## amorphous SiO2/HfO2 gate stack with 75% Ba–25% Hg oxide dipole layer
ML-r2SCAN results
remark: a learned potential made the glass; this method failed a lab check; the HfO2 is largely crystalline
threshold shift: -1.318 V

## amorphous SiO2/HfO2 with an oxide layer of 50% V and 50% P
ML-r2SCAN results
remark: a learned potential made the glass; this method failed a lab check; the HfO2 is largely crystalline
threshold shift: -0.370 V

## amorphous SiO2/HfO2 gate stack with 75% Sn–25% V oxide dipole layer
ML-r2SCAN results
remark: a learned potential made the glass; this method failed a lab check; the HfO2 is largely crystalline
threshold shift: -0.080 V

## amorphous SiO2/HfO2 with a dipole layer of Ti oxide
ML-r2SCAN results
remark: a learned potential made the glass; this method failed a lab check; the HfO2 is largely crystalline
threshold shift: -0.090 V

## amorphous SiO2/HfO2 gate stack with 50% W–50% Hg oxide dipole layer
ML-r2SCAN results
remark: a learned potential made the glass; this method failed a lab check; the HfO2 is largely crystalline
threshold shift: -0.655 V

## amorphous SiO2/HfO2 with an oxide layer of 75% Sr and 25% Ti
ML-r2SCAN results
remark: a learned potential made the glass; this method failed a lab check; the HfO2 is largely crystalline
threshold shift: -0.921 V

## amorphous SiO2/HfO2 with an oxide layer of 75% Sc and 25% Ce
ML-r2SCAN results
remark: a learned potential made the glass; this method failed a lab check; the HfO2 is largely crystalline
threshold shift: -0.304 V

## amorphous SiO2/HfO2 gate stack with 50% Dy–50% Ra oxide dipole layer
ML-r2SCAN results
remark: a learned potential made the glass; this method failed a lab check; the HfO2 is largely crystalline
threshold shift: -0.767 V

## amorphous SiO2/HfO2 gate stack with 50% Ho–50% Y oxide dipole layer
ML-r2SCAN results
remark: a learned potential made the glass; this method failed a lab check; the HfO2 is largely crystalline
threshold shift: -0.366 V

## amorphous SiO2/HfO2 gate stack with 75% Cs–25% Ta oxide dipole layer
ML-r2SCAN results
remark: a learned potential made the glass; this method failed a lab check; the HfO2 is largely crystalline
threshold shift: -1.679 V

## amorphous SiO2/HfO2 with an oxide layer of 50% Ba and 50% Bi
ML-r2SCAN results
remark: a learned potential made the glass; this method failed a lab check; the HfO2 is largely crystalline
threshold shift: -1.160 V

## amorphous SiO2/HfO2 gate stack with 75% Pr–25% Ga oxide dipole layer
ML-r2SCAN results
remark: a learned potential made the glass; this method failed a lab check; the HfO2 is largely crystalline
threshold shift: -0.487 V